Estimates from a network trained on simulations for materials that may not exist.

crystal, space group, theory, resistivity times mean free path along worst axis [×10⁻¹⁶ Ω m²]
SrY2Ni4In2, No. 12, ML-r²SCAN, 29
Ca2MgInCu4Sn2, No. 1, ML-r²SCAN, 21
Ti2SiNi2Pt3, No. 127, ML-r²SCAN, 46
Ga8Co2Ag3Au3, No. 123, ML-r²SCAN, 32
SrAu2Bi3, C2/m, ML-r2SCAN+rVV10, 43
SrIr2Al2, No. 127, ML-r²SCAN, 21
Sr2ZnYO5, No. 36, ML-r²SCAN, 117
Zn12Pd3Rh4Au4, No. 156, ML-r²SCAN, 22
HfCu5Ni7, No. 44, ML-r²SCAN, 16
Sc2PtGa7, Pm, ML-r²SCAN, 42
Hf6Ti4AlRu3, Cmmm, ML-r²SCAN, 36
Y2AuGe, No. 11, ML-r²SCAN, 41
La6Pd2AuS3, No. 12, ML-r2SCAN+rVV10, 40
Tl3Se2S, No. 71, ML-r2SCAN+rVV10, 21
Ti4AgZn4, No. 12, ML-r²SCAN, 38
ZnNi3Pd4Au, Cmmm, ML-r²SCAN, 13
Cu30Ni3Ag7Pd35, No. 99, ML-r²SCAN, 18
Mn2CrSiN, No. 123, ML-r²SCAN, 20
La2Y3Co10Cu2Au3, No. 12, ML-r²SCAN, 38
Ba3Cr2Ni4Au11, No. 47, ML-r²SCAN, 43
zirconium monoboride (ZrB), No. 63, ML-r²SCAN, 19
AgIn6Sn, No. 2, ML-r²SCAN, 13
V3Ir, No. 166, ML-r²SCAN, 15
Y8Ge3AuS4, No. 166, ML-r²SCAN, 44